Estimates, from a fitted model

For each compound: ML-estimated Debye temperature [K]; ML-estimated nanoindentation hardness [GPa]; ML-estimated elastic modulus E [GPa]; ML-estimated bulk modulus [GPa]; ML-estimated atomic volume [Å³/atom]
KCo₀.₁As₂Ru₁.₉ = 222 4.14 66 46.2 20.9
SmSnRh = 247 4.23 100 105 21.4
Na₀.₉₈Rh₀.₉₆As₀.₉₅P₀.₀₅ = 258 3.59 77 57 18.82
Sb2PdCd = 216 3.00 79 81 22.8
SrSbCu₂As = 226 2.69 64 63 20.8
TaCo2Ge = 330 9.0 210 217 12.95
NaGa₂Rh = 286 3.18 90 89 15.97
P6₃/mmc Ta₂BS = 424 11.1 320 237 13.73
Li₀.₇₃Cd₀.₂₇Cu₃Ru₄O₁₂ = 509 12.4 200 227 10.00
bromine(I) fluoride (Cmc2₁) = 144 0.76 15 9.7 21.9
Re₀.₉₇Fe₀.₀₃ = 404 6.3 440 373 14.58
Cmcm EuBi₂ = 140 1.25 50 42.5 31.8
Ga₂Fe₃Si₄ = 557 7.8 240 149 13.03
DySn₃B₂ = 316 5.1 130 90 18.52
Pnma EuAs₂Pt = 213 3.80 90 81 21.0
Sr₂CuTe₀.₁₈W₀.₈₂O₆ = 367 7.5 150 138 12.41